# Surrogate-model predictions for real and hypothetical materials

We ran ML-r2SCAN+rVV10 on monolayer PdS2 on graphite and found that its W$_{ad}$ (unrelaxed) is 0.31 J/m².
When the monolayer tungsten disulfide/yttrium (0001) interface is calculated with ML-r2SCAN+rVV10, the W$_{ad}$ (unrelaxed) is 1.77 J/m².
When the monolayer WSSe (S side down)/palladium (111) interface is calculated with ML-r2SCAN+rVV10, the W$_{ad}$ (unrelaxed) is 1.32 J/m².
When the monolayer antimony telluride/ruthenium (11$\bar{2}$0) interface is calculated with ML-r2SCAN+rVV10, the W$_{ad}$ (unrelaxed) is 4.24 J/m².
We ran ML-r2SCAN+rVV10 on the monolayer WSSe (S side down)/copper (100) interface and found that its W$_{ad}$ (unrelaxed) is 0.96 J/m².
We ran ML-r2SCAN+rVV10 on the monolayer zirconium trisulfide/zirconium silicon telluride interface and found that its W$_{ad}$ (unrelaxed) is 0.28 J/m².
We ran ML-r2SCAN+rVV10 on monolayer WSi2N4 on Sn(101) and found that its W$_{ad}$ (unrelaxed) is 0.29 J/m².
When the monolayer antimony telluride/iron (110) interface is calculated with ML-r2SCAN+rVV10, the W$_{ad}$ (unrelaxed) is 2.26 J/m².
When monolayer MoTe2 on VS2 is calculated with ML-r2SCAN+rVV10, the W$_{ad}$ (unrelaxed) is 0.35 J/m².
When the monolayer bismuth oxybromide/lead (111) interface is calculated with ML-r2SCAN+rVV10, the W$_{ad}$ (unrelaxed) is 0.31 J/m².
We ran ML-r2SCAN+rVV10 on the monolayer phosphorene/tungsten disilicide (110) interface and found that its W$_{ad}$ (unrelaxed) is 1.93 J/m².
We ran ML-r2SCAN+rVV10 on the monolayer gallium telluride/palladium (110) interface and found that its W$_{ad}$ (unrelaxed) is 1.57 J/m².
When the monolayer antimony telluride/rhenium (0001) interface is calculated with ML-r2SCAN+rVV10, the W$_{ad}$ (unrelaxed) is 1.78 J/m².
We ran ML-r2SCAN+rVV10 on the monolayer MoSi$_{2}$N$_{4}$/vanadium ditelluride interface and found that its W$_{ad}$ (unrelaxed) is 0.29 J/m².
When the monolayer zirconium diselenide/osmium (0001) interface is calculated with ML-r2SCAN+rVV10, the W$_{ad}$ (unrelaxed) is 1.47 J/m².
We ran ML-r2SCAN+rVV10 on monolayer WSi2N4 on Au(111) and found that its W$_{ad}$ (unrelaxed) is 0.49 J/m².
We ran ML-r2SCAN+rVV10 on the monolayer WSi$_{2}$N$_{4}$/rhodium (111) interface and found that its W$_{ad}$ (unrelaxed) is 0.54 J/m².
When the monolayer zirconium trisulfide/palladium (100) interface is calculated with ML-r2SCAN+rVV10, the W$_{ad}$ (unrelaxed) is 2.33 J/m².
We ran ML-r2SCAN+rVV10 on the monolayer bismuth oxyiodide/platinum (100) interface and found that its W$_{ad}$ (unrelaxed) is 0.97 J/m².
We ran ML-r2SCAN+rVV10 on monolayer BiOBr on NiSi2(111) and found that its W$_{ad}$ (unrelaxed) is 0.27 J/m².
We ran ML-r2SCAN+rVV10 on monolayer MoTe2 on Sb(0001) and found that its W$_{ad}$ (unrelaxed) is 0.27 J/m².
We ran ML-r2SCAN+rVV10 on the monolayer h-BN/hafnium ditelluride interface and found that its W$_{ad}$ (unrelaxed) is 0.25 J/m².
When the monolayer tin disulfide/cobalt (0001) interface is calculated with ML-r2SCAN+rVV10, the W$_{ad}$ (unrelaxed) is 3.56 J/m².
When the monolayer α-In$_{2}$Se$_{3}$ (octahedral indium down)/vanadium nitride (100) interface is calculated with ML-r2SCAN+rVV10, the W$_{ad}$ (unrelaxed) is 0.75 J/m².
When the monolayer molybdenum disulfide/iridium oxide (110) interface is calculated with ML-r2SCAN+rVV10, the W$_{ad}$ (unrelaxed) is 0.54 J/m².
We ran ML-r2SCAN+rVV10 on the monolayer hafnium disulfide/hafnium (0001) interface and found that its W$_{ad}$ (unrelaxed) is 2.71 J/m².
When the monolayer antimony telluride/vanadium nitride (100) interface is calculated with ML-r2SCAN+rVV10, the W$_{ad}$ (unrelaxed) is 0.54 J/m².
We ran ML-r2SCAN+rVV10 on the monolayer gallium(II) sulfide/zirconium silicon telluride interface and found that its W$_{ad}$ (unrelaxed) is 0.24 J/m².
When monolayer BiOBr on Td-WTe2 is calculated with ML-r2SCAN+rVV10, the W$_{ad}$ (unrelaxed) is 0.21 J/m².
We ran ML-r2SCAN+rVV10 on monolayer BiOCl on Ti3C2Cl2 and found that its W$_{ad}$ (unrelaxed) is 0.21 J/m².
We ran ML-r2SCAN+rVV10 on the monolayer tungsten disulfide/antimony (0001) interface and found that its W$_{ad}$ (unrelaxed) is 0.25 J/m².
When the monolayer tin monosulfide/Ti$_{3}$C$_{2}$Cl$_{2}$ interface is calculated with ML-r2SCAN+rVV10, the W$_{ad}$ (unrelaxed) is 0.25 J/m².